crystal; space group; theory; result
Fr3Lu9Cr2HO20; Pca21; ML-r2SCAN; hole mass 11.4 m_e
Na4V3GaO8; Cc; ML-r2SCAN+U; energy of formation -2.26 eV per atom